Estimates, from a fitted model

Columns: ML-estimated Poisson's ratio; ML-estimated coefficient of thermal conductivity [W/(m K)]; ML-estimated polycrystalline bulk modulus [gigapascals]; ML-estimated Young's modulus [GPa]; ML-estimated melting point T_m [K]
NiB2: 0.30, 49.6, 241, 290, 1700
TiRe0.172C0.688N0.1: 0.21, 19.6, 240, 400, 2800
Y0.6Er2.4Pd2: 0.38, 10.1, 79, 53, 1400
Pr6Co27Si14: 0.29, 10.4, 146, 190, 1600
Fe2F: 0.35, 14.6, 109, 100, 1300
AsNi3: 0.36, 13.5, 177, 150, 1200
europous bromide: 0.31, 1.02, 28.8, 32, 1000
Ti3H2O3N2: 0.27, 4.94, 124, 190, 1500